Machine-learning estimates, not calculations

Formula  Case  Functional  Binding energy (positive if they attract) (Si_Ga(+1) + Y_Ga(0) → Si_Ga–Y_Ga(+1)) [eV]
wurtzite GaN  Si_Ga substitution next to yttrium on the gallium site  ML-predicted HSE06  0.14